A Be dopant on a vanadium site (Be_V) in monoclinic LaVO4 was studied in ML-HSE06 (remark: further charges may be stable), where its charge-state transition level (+/0) referenced to the VBM equals 1.7 eV. Ca2Ta2O7 (Imma) was studied in ML-r2SCAN+rVV10, where its estimated energy band gap equals 3.6 eV. VSi2GeSe8 (I-4, no. 82) was studied in ML-r2SCAN+rVV10 (remark: without LO-TO splitting), where its highest optical phonon frequency at Γ equals 464 cm^-1. Within ML-r2SCAN with HSE06 band edges, ScIr2 on Si(111) (remark: this method failed a lab check) is found to have an electron barrier height of 0.5 eV. A Se self-interstitial (Se_i) in CuAlSe2 (I-42d, no. 122) was studied in ML-HSE06 (remark: further charges may be stable), where its charge-state transition level (+/0) referenced to the VBM equals 0.2 eV. Within ML-r2SCAN, SrPdAgSn (F-43m, no. 216) is found to have a plasma frequency ωp of 5.2 eV. Al13H14N4OS (P2_1, no. 4) was studied in ML-HSE06, where its estimated energy band gap equals 0.9 eV. Ba4Ca2IrPd2 (Immm, no. 71) was studied in ML-r2SCAN, quasi-harmonic to first order, where its mean linear thermal expansion coefficient at 300 K from r2SCAN equals 15 ppm/K. the Bi2GeO5(100)/BeSe(110) heterointerface was studied in ML-r2SCAN+rVV10 with HSE06 band edges, where its valence band offset of the film with respect to the substrate equals -2.3 eV. Within ML-r2SCAN, La2MgMnS5 (Cmc2_1, no. 36) is found to have a CBM effective mass of 0.7 m_0. Within ML-r2SCAN with HSE06's shift, Se-Ge-As glass (32 at.% Ge and 15 at.% As, balance Se) (remark: a learned potential made the glass; this method failed a lab check) is found to have an estimated Tauc gap of 1.3 eV. ErIr2Al3 (P6/mmm, no. 191) was studied in ML-r2SCAN (remark: 4f levels left out), where its estimated energy band gap equals 0.0 eV. Ru3As4 (102) (I4_122, no. 98) was studied in ML-r2SCAN, where its surface energy equals 1.2 J m-2. Within ML-r2SCAN, Na2BeTe2 (Ibam) is found to have a CBM effective mass of 0.6 m_0. the interface of CdTe with Cd0.375Mg0.625S0.375Te0.625, pseudomorphic on CdTe(001) was studied in ML-HSE06 with spin–orbit coupling (remark: this method failed a lab check), where its conduction band offset of the second layer with respect to the first layer equals 0.2 eV. Within ML-r2SCAN, Ni2Sn3Ta2O13 (001) (P2_1/c, no. 14) is found to have an E_vac − E_VBM of 6.4 eV. Within ML-r2SCAN on a learned potential's paths, O diffusion via vacancies in ThNpO4 (Fd-3m, no. 227) (ion charge: -2, path: the easiest) is found to have a migration barrier of 0.6 eV. Within ML-r2SCAN, La5Rh2Ge5 (C2/m) is found to have a plasma frequency ωp of 2.2 eV. A neutral C vacancy (V_C) in YNb3C3 (P-31m, no. 162) (C-rich conditions) was studied in ML-r2SCAN, where its E_f equals 1.8 eV. Within ML-r2SCAN+U+rVV10, Tl2AgMnBr6 (C2/m, no. 12) is found to have an estimated energy band gap of 0.0 eV. Within ML-r2SCAN, ordered Al1.5In1.5TlP4 (110) (P4_2/m, no. 84) is found to have a surface energy of 0.5 J m-2. A Na dopant on a Ca site (Na_Ca) in Ca4V2O9 (P2_1/c, no. 14) was studied in ML-r2SCAN with HSE06 band edges (remark: further charges may be stable), where its charge-state transition level (+/0) referenced to the VBM equals 1.0 eV. CaCuNiTe3 (210) (P4/nmm, no. 129) was studied in ML-RPBE, where its RPBE adsorption energy of H equals 0.2 eV. Within ML-r2SCAN, amorphous Y39Al32S29 oxide (remark: a learned potential made the glass) is found to have a formation energy of -3.2 eV/atom.